- monoclinic Na2Pb3S4 [C2/c]: ML-r2SCAN and r2SCAN+rVV10 ε_∞ 7.43
- amorphous aluminum silicon oxynitride (Si/(Al+Si) = 0.45, N/(N+O) = 0.5): ML-r2SCAN+rVV10 (remark: a learned potential made the glass) Young's modulus of elasticity 186 GPa
- triclinic Ba4CuNi3Sn6Ge2 [P1]: ML-r2SCAN+rVV10 estimated bandgap 0.00 eV
- orthorhombic Ba6Gd3O [Cmc21]: ML-r2SCAN+rVV10 incompressibility 14.2 GPa